Approximate values from a learned model for materials that may not exist

Task: estimate the ML-r2SCAN result for Hf$_{3}$Zn$_{2}$Ir [No. 123].
Answer: log moment slope with log volume 1.96

Task: estimate the ML-r2SCAN result for BaCu2F8 [C2].
Answer: largest harvesting figure 1.27 GPa

Q: What does ML-r2SCAN give for Al$_{2}$Ga$_{6}$Sb$_{7}$N [No. 156]?
A: The isochoric specific heat at 298 K is 0.274 J/(g K).

Task: estimate the ML-r²SCAN+rVV10 result for Ba$_{3}$La$_{2}$B$_{10}$H$_{18}$O$_{6}$ [No. 2].
Answer: predicted gap slope with log volume -0.24 eV